Formula & Symmetry & Case & Method & Remark & Result \\
\hline
Cmcm LaRh(010) on P21/c ZnAs2(100) & - & - & ML-r²SCAN+rVV10 with HSE06 band edges & this method failed a lab check & electron barrier 0.36 eV \\
IrIn2 & P21/c & (010) surface & ML-r2SCAN meta-GGA & - & work function 4.31 eV \\
solid solution of oxygen in palladium at a temperature of 600 K & - & - & ML-r2SCAN meta-GGA & - & free energy of segregation to grain boundaries -0.55 eV \\
amorphous Ti85Zr8Nb7 oxide & - & - & ML-r²SCAN+rVV10 & a learned potential made the glass & formation energy -3.29 eV/atom \\
Lu2Fe3Ga5 & P4/mnc & - & ML-r2SCAN meta-GGA & - & formation energy -0.35 eV/atom \\
a-Si0.92Al0.08O1.96 & - & - & an ML model of a learned potential & - & density 2.20 g/cm³ \\
Ba2SrNiNb2O9 & P-3m1 & Sr on Ni's site, in the growth that favours it most & ML-r²SCAN with HSE06 band edges & further charges may be stable & formation energy with Fermi level in mid gap 2.52 eV \\
TiO2 & Pbcn & (311)-oriented surface & ML-r2SCAN meta-GGA & - & ionization energy 7.60 eV \\
AgCl & C2/c & (100)-oriented surface & ML-r²SCAN+rVV10 & - & ionization energy 6.06 eV \\
HfTe2–ML BiOCl interface & - & - & ML-r²SCAN+rVV10 & - & unrelaxed work of separation 0.20 J/m² \\
Ge dissolved in Co (hcp) at 600 K & - & - & ML-r2SCAN meta-GGA & - & free energy of segregation to grain boundaries -0.29 eV \\
Mg4Pd2In & R-3m & - & ML-r2SCAN meta-GGA & - & shear modulus 25.3 GPa \\